## Zn0.5Cd0.5Se0.5Te0.5/In0.75Ga0.25As on GaSb(001)
ML-HSE06 + spin-orbit coupling results
remark: this method failed a lab check
band offset VBM(Zn0.5Cd0.5Se0.5Te0.5) − VBM(In0.75Ga0.25As): -0.43 eV